Estimates, from a fitted model

Columns: ML-estimated lattice part of the thermal conductivity [W/(m K)]; ML-estimated room-temperature thermal conductivity [W/mK]
K2Hg3Se4: 0.32 0.427
Re0.98W0.02B2: 63 80
Na2PtH2: 2.6 5.9
Sn0.15Ge0.86Te: 1.3 1.12
Li3GdSb2: 2.5 2.23
trigonal GeSeS (P-3m1, No. 164): 3.5 3.92
Ca0.98Fe4Sb12.03Bi0.05: 1.6 1.74
Sr3La3AlSb6: 0.9 0.86
Si2Ga3O: 9 5.8
ZrCo0.8Ir0.2Sb: 10 11.3
Ag0.006Li0.004Bi2S3: 1.0 0.84
LaPdSi: 2.7 5.9
BaCa2P2: 2.8 3.34
cubic In0.3Sn0.35Te0.97Pb0.35O0.03 (Fm-3m, No. 225): 0.76 0.81
V7As3: 12 6.9
Ca0.0768Eu0.8832Fe4Sb11.94: 1.6 1.74